Estimates from a network trained on simulations for known or invented materials (not calculations).

Task: estimate the ML-r2SCAN meta-GGA result for RbCaF₅ in C2/c, #15.
Answer: highest phonon frequency 544 cm-1

Q: What does ML-r2SCAN+rVV10 give for MnAu₂(CN)₈·8H₂O in P-1, #2?
A: The distance to the next conduction band is 0.67 eV.

Q: What does ML-r2SCAN meta-GGA give for Al6Ge3Ir5Os10 in Pnma?
A: The reflectance (550 nm) is 49.8 %.

Task: estimate the ML-r2SCAN meta-GGA result for ThNb₂Al₂Co₁₂Pd₃ in P4/mmm, #123.
Answer: daylight through a 10 nm film 15.6 %

Q: What does ML-r2SCAN meta-GGA give for CaIrSi₂ in Pnma, #62?
A: The elastic constant (C11) is 203 GPa.

Q: What does ML-r2SCAN+U give for Li₂MnSnTe₄ in I-4m2, #119?
A: The electron mass (in the ab plane) is 0.36 m_e.

Q: What does ML-r2SCAN meta-GGA give for Ca2Cr2O7 in Ima2?
A: The vibrational free energy (298 K) is 41 meV/atom.

Task: estimate the ML-HSE06 hybrid DFT result for Na₂CO₃ in Cmc2₁, #36.
Answer: birefringence 0.103

Task: estimate the ML-r2SCAN+rVV10 with HSE06 band edges result for orthorhombic Y₃Ge₄(001) on top of orthorhombic Ta₃N₅(001) (remark: this method failed a lab check).
Answer: hole barrier 2.07 eV

Task: estimate the ML-r2SCAN+rVV10 result for AsGaI₄ in P3m1, #156.
Answer: cohesive energy 2.26 eV/atom

Task: estimate the ML-r2SCAN+rVV10 result for orthorhombic Cu₃Sn(001) grown on rhombohedral NiS(11-20).
Answer: contact potential -1.06 eV

Q: What does ML-r2SCAN meta-GGA give for La₄RuTe in P2₁/m, #11?
A: The reflectance (dip in reflectance) is 41.5 %.